Surrogate-model predictions

formula, method, remark, result
P42/mnm Ti2N(210) on Fm-3m Th(111), estimated r2SCAN+rVV10, -, ideal work of separation (W_sep) 2.73 J/m2
NiAl(110) on KTaO3(110) (cubic perovskite structure), estimated r2SCAN+rVV10, this method failed a lab check: a work of adhesion's change between two substrates, separation work 0.91 J/m2
cubic Cu(110) deposited on cubic TlCl(100), estimated r2SCAN+rVV10, this method failed a lab check: work of separation, ideal work of separation (W_sep) 0.65 J/m2
Pm-3m ScPd3(111) on Fm-3m CdF2(110), estimated r2SCAN+rVV10, this method failed a lab check: work of separation, ideal work of separation (W_sep) 1.67 J/m2
cubic Co(111) deposited on cubic LaPb3(111), estimated r2SCAN+rVV10, -, ideal work of separation (W_sep) 2.46 J/m2
cubic TiTc(110) deposited on orthorhombic CoGe2(201), estimated r2SCAN+rVV10, -, ideal work of separation (W_sep) 4.07 J/m2
Pm-3m YZn(110) on Pca21 ZrO2(100), estimated r2SCAN+rVV10, this method failed a lab check: work of separation, ideal work of separation (W_sep) 1.69 J/m2
cubic ZrN(100) deposited on orthorhombic Pd3S(111), estimated r2SCAN+rVV10, -, ideal work of separation (W_sep) 2.8 J/m2
rhombohedral LiPb(01-12) deposited on hexagonal YB2(10-11), estimated r2SCAN+rVV10, -, ideal work of separation (W_sep) 1.45 J/m2
cubic Ca(100) deposited on cubic SrTe(100), estimated r2SCAN+rVV10, this method failed a lab check: work of separation, ideal work of separation (W_sep) 0.59 J/m2
tetragonal VNi3(101) deposited on hexagonal PtSn(10-10), estimated r2SCAN+rVV10, -, ideal work of separation (W_sep) 3.38 J/m2
orthorhombic TiB(210) deposited on hexagonal BaAg5(10-10), estimated r2SCAN+rVV10, -, ideal work of separation (W_sep) 2.1 J/m2
tetragonal In(001) deposited on tetragonal Gd2BiO2(001), estimated r2SCAN+rVV10, -, ideal work of separation (W_sep) 1.73 J/m2
rhombohedral PtCoO2(0001) deposited on monoclinic MoO2(010), estimated r2SCAN+rVV10, -, ideal work of separation (W_sep) 3.64 J/m2
P6/mmm SrAg5(0001) on Pnna BiNbO4(010), estimated r2SCAN+rVV10, this method failed a lab check: work of separation, ideal work of separation (W_sep) 1.36 J/m2
HfGeO4(112) covered by Cu(111), estimated r2SCAN+rVV10, this method failed a lab check: a work of adhesion's change between two substrates, separation work 1.65 J/m2